Estimates, from a fitted model

# ML-estimated linear thermal expansion coefficient [10⁻⁶/K]; ML-estimated highest zone-center phonon frequency [cm⁻¹]; ML-estimated shear modulus [GPa]
Ba₂Cu₂Ge₄MgNd₂: 15.0, 250, 36.9
Ba₂LaO₆V: 9.0, 840, 32.0
K24Si136: 8.6, 500, 51
Pt₃Tm₂: 11.1, 200, 61
Ga4SiC3.8O0.2: 8.3, 880, 95
AgCdP: 17.2, 240, 30.3
Br₂F₁₆IK₃: 40.5, 600, 7.9
SmSiTe: 11.8, 340, 39.7
K₁₀O₁₃Si₄: 21.4, 940, 20.2
Cl₃EuH₄O₁₁: 27.0, 2300, 11.8
Co₀.₀₉Zn₀.₉₁O: 5.6, 590, 44.9
Bi₂Mg₂Sr: 15.4, 220, 24.6
Mg₂N₂Ni: 14.0, 760, 70
S2O3: 31.9, 1100, 6.9
BiCsO₂: 24.3, 580, 11.6
Ni0.16Co0.84Cr2O4: 7.7, 690, 74